Predictions of a model fitted to DFT for known or invented materials:

Hf₆CuSb₂ [P6̄2m] / ML-r2SCAN / free-carrier plasma energy without interband screening 3.22 eV
Fe2Ni3IrAl2 [P3m1] / ML-r2SCAN / free-carrier plasma energy without interband screening 4.46 eV
La₃Y₆Mg₄Rh₂ [P3̄1m] / ML-r2SCAN / free-carrier plasma energy without interband screening 2.33 eV
Hf₃Ti₃GeSb₂ [I4mm] / ML-r2SCAN / free-carrier plasma energy without interband screening 2.45 eV
Cu₉NiAs₆Ir [P3̄m1] / ML-r2SCAN / free-carrier plasma energy without interband screening 4.62 eV
ErSc₂ [I4/mmm] / ML-r2SCAN / free-carrier plasma energy without interband screening 2.82 eV
Ba₃Ag₈In [R3m] / ML-r2SCAN / free-carrier plasma energy without interband screening 2.66 eV
La₅ZnGe₂ [I4/mcm] / ML-r2SCAN / free-carrier plasma energy without interband screening 1.86 eV